Machine-learning estimates, not calculations

formula & theory & remark & work of separation [J/m²] \\
\hline
Pm$\bar{3}$m TbZn(110) on top of Pnma Sr$_{3}$GeO(100) & ML-estimated r²SCAN+rVV10 & this method failed a lab check: work of separation & 1.15 \\
Cu(001) on top of YPO$_{4}$(100) (zircon type) & ML-estimated r²SCAN+rVV10 & this method failed a lab check: a work of adhesion's change between two substrates & 0.83 \\
P6$_{3}$/mmc Nb$_{2}$GaC(0001) on top of Pm$\bar{3}$m YbPd(111) & ML-estimated r²SCAN+rVV10 & - & 3.46 \\
C2/m GaTe(20$\bar{1}$) on top of R$\bar{3}$ CaSnF$_{6}$(01$\bar{1}$2) & ML-estimated r²SCAN+rVV10 & - & 0.19 \\